Machine-learning estimates for known or invented materials (not simulated directly)

Within ML-r²SCAN+rVV10 with HSE06 band edges, the Mg₂Ge(111)/Ag₂ZnSnS₄(110) heterojunction is found to have a valence offset (film less substrate) of 0.99 eV. a (0 1 0)-oriented Ta₅Ge surface [C2/m] was studied in ML-r2SCAN, where its work function equals 4.46 eV. Within ML-r²SCAN with hybrid band edges, a-Hf₀.₈Ge₀.₂O₁.₈ on Si (remark: a learned potential made the glass; this method failed a lab check) is found to have an electron barrier of 1.47 eV. HfNb₃C₃ [P6̄m2] was studied in ML-PBEsol, where its resistivity at 300 K equals 31.8 μΩ cm. Within ML-r2SCAN, VCo₅Al₄ [P4/mmm] is found to have a predicted band gap of 0.00 eV. Within ML-HSE06, oxygen-site fluorine in Ti₃GeO₈ [C222] (remark: further charges may be stable) is found to have a transition level above valence band (+1/0) of 3.76 eV. Within ML-r²SCAN+rVV10, AgPSe2 [P212121] is found to have a hole mass of 1.27 m_e. Within ML-r2SCAN, ordered K₀.₅Rb₀.₅PWS₄ [Cm] is found to have a bulk modulus of 19.2 GPa. CdIn4Sb4Se [Imm2] was studied in ML-r2SCAN, where its formation energy equals -0.31 eV per atom. a (0001)-oriented Ba₃Co₄Se₉ surface [R3̄m] was studied in ML-r2SCAN, where its surface energy equals 0.40 J/m². Sr₃Mg₂Al₄Zn₂Pd [P1] was studied in ML-r2SCAN, where its bulk modulus equals 47.5 GPa. Os(0001)/TiC(110) (rock salt structure) was studied in ML-r²SCAN+rVV10 (remark: this method failed a lab check), where its work of separation equals 5.47 J/m².